Machine-learning estimates, not calculations

{"compound": "4H-SiC", "system": "pair made of a vanadium-for-silicon substitution and manganese in an interstitial position", "method": "estimated HSE06", "association energy ((vanadium_{Si}-Mnᵢ)³⁺ formed from vanadium_{Si}⁺ + Mnᵢ²⁺, > 0 is attractive) [eV]": 0.18}
{"compound": "zinc-blende ZnS", "system": "chlorine–hafnium defect pair (Cl_{S}–Hf_{Zn})", "method": "estimated HSE06", "association energy ((Cl_{S}-Hf_{Zn})⁺ formed from Cl_{S}⁺ + Hf_{Zn}⁰, > 0 is attractive) [eV]": 0.41}
{"compound": "zinc-blende GaP", "space_group": "F-43m", "system": "N on P's site next to Y on Ga's site", "method": "surrogate HSE06", "association energy (neutral defects, > 0 is attractive) [eV]": 0.61}
{"compound": "diamond cubic Si", "space_group": "Fd-3m", "system": "Ag on Si's site next to In on Si's site", "method": "surrogate HSE06", "association energy (Fermi energy at the valence band edge, > 0 is attractive) [eV]": 1.41}
{"compound": "bromellite (BeO)", "system": "boron–germanium defect pair (B_{Be}–Ge_{Be})", "method": "ML-predicted HSE06", "association energy ((B_{Be}-Ge_{Be})⁻ formed from B_{Be}⁻ + Ge_{Be}⁰, > 0 is attractive) [eV]": 1.4}
{"compound": "MgO", "space_group": "Fm-3m", "system": "Li on Mg's site next to interstitial Cr", "method": "ML-predicted HSE06", "association energy (neutral defects, > 0 is attractive) [eV]": 5.56}
{"compound": "rhombohedral LaAlO3", "space_group": "R-3c", "system": "Ga on O's site next to Re on La's site", "method": "ML-HSE06", "association energy ((Ga_{O}-Re_{La})⁴⁺ formed from Ga_{O}³⁺ + Re_{La}⁺, > 0 is attractive) [eV]": 1.04}
{"compound": "ZrHfO₄", "space_group": "Pc, monoclinic", "system": "phosphorus–vacancy defect pair (P_{Hf}–v_{Zr}), long-range-ordered alloy", "method": "surrogate HSE06", "association energy (neutral defects, > 0 is attractive) [eV]": 3.9}
{"compound": "bixbyite In₂O₃", "space_group": "Ia3̄, cubic", "system": "nitrogen–sulfur defect pair (N_{O}–S_{O})", "method": "ML-HSE06", "association energy (neutral defects, > 0 is attractive) [eV]": 0.49}
{"compound": "baddeleyite-type HfO₂", "system": "nickel–hydrogen defect pair (Ni_{Hf}–Hᵢ)", "method": "estimated HSE06", "association energy ((Ni_{Hf}-Hᵢ)⁻ formed from Ni_{Hf}²⁻ + Hᵢ⁺, > 0 is attractive) [eV]": 1.26}
{"compound": "α-quartz SiO₂", "system": "pair made of a silver-for-silicon substitution and vanadium in an interstitial position", "method": "estimated HSE06", "association energy (neutral defects, > 0 is attractive) [eV]": 8.02}
{"compound": "β-Ga2O3", "space_group": "C2/m", "system": "Cu on Ga's site next to Mg on Ga's site", "method": "ML-HSE06", "association energy (Fermi level at the host's own trapped hole's level, > 0 is attractive) [eV]": 0.36}
{"compound": "cubic Y2O3", "space_group": "Ia-3", "system": "Ga on Y's site next to Zr on Y's site", "method": "ML-HSE06", "association energy ((Ga_{Y}-Zr_{Y})⁺ formed from Ga_{Y}⁰ + Zr_{Y}⁺, > 0 is attractive) [eV]": 0.23}
{"compound": "Si2N2O", "space_group": "Cmc21", "system": "Hf on Si's site next to W on Si's site", "method": "ML-predicted HSE06", "association energy ((Hf_{Si}-W_{Si})⁺ formed from Hf_{Si}⁰ + W_{Si}⁺, > 0 is attractive) [eV]": 0.31}
{"compound": "diamond (C)", "system": "beryllium–selenium defect pair (Be_{C}–Se_{C})", "method": "ML-HSE06", "association energy ((Be_{C}-Se_{C})⁰ formed from Be_{C}²⁻ + Se_{C}²⁺, > 0 is attractive) [eV]": 5.42}
{"compound": "ZnGaInO₄", "space_group": "P2/m, monoclinic", "system": "barium–lanthanum defect pair (Ba_{In}–La_{In}), long-range-ordered alloy", "method": "ML-predicted HSE06", "association energy ((Ba_{In}-La_{In})⁰ formed from Ba_{In}⁰ + La_{In}⁰, > 0 is attractive) [eV]": 0.13}
{"compound": "rutile SnO2", "space_group": "P42/mnm", "system": "B on Sn's site next to Cl on O's site", "method": "surrogate HSE06", "association energy ((B_{Sn}-Cl_{O})⁺ formed from B_{Sn}⁰ + Cl_{O}⁺, > 0 is attractive) [eV]": 1.57}
{"compound": "ceria (CeO2)", "space_group": "Fm-3m", "system": "Ga on Ce's site next to interstitial K", "method": "estimated HSE06", "association energy ((Ga_{Ce}-Kᵢ)⁺ formed from Ga_{Ce}⁰ + Kᵢ⁺, > 0 is attractive) [eV]": 0.75}
{"compound": "rutile TiO₂", "space_group": "P4₂/mnm, tetragonal", "system": "carbon–fluorine defect pair (C_{O}–F_{O})", "method": "ML-HSE06", "association energy ((C_{O}-F_{O})⁷⁺ formed from C_{O}⁶⁺ + F_{O}⁺, > 0 is attractive) [eV]": -0.19}
{"compound": "B4 ZnO", "system": "indium–magnesium defect pair (In_{Zn}–Mg_{Zn})", "method": "ML-HSE06", "association energy ((In_{Zn}-Mg_{Zn})⁺ formed from In_{Zn}⁺ + Mg_{Zn}⁰, > 0 is attractive) [eV]": -0.01}
{"compound": "wurtzite GaN", "space_group": "P6₃mc, hexagonal", "system": "lanthanum–potassium defect pair (La_{Ga}–Kᵢ)", "method": "ML-estimated HSE06", "association energy ((La_{Ga}-Kᵢ)⁺ formed from La_{Ga}⁰ + Kᵢ⁺, > 0 is attractive) [eV]": 0.17}
{"compound": "cubic InP", "space_group": "F4̄3m, cubic", "system": "lanthanum–potassium defect pair (La_{In}–Kᵢ)", "method": "ML-estimated HSE06", "association energy (Fermi energy at mid-gap, > 0 is attractive) [eV]": 0.08}
{"compound": "quartz-type GeO₂", "system": "titanium–sodium defect pair (Ti_{Ge}–Naᵢ)", "method": "ML-HSE06", "association energy (Fermi energy at the conduction band edge, > 0 is attractive) [eV]": 0.53}
{"compound": "α-Al₂O₃", "system": "barium–chlorine defect pair (Ba_{Al}–Cl_{O})", "method": "surrogate HSE06", "association energy (neutral defects, > 0 is attractive) [eV]": 7.78}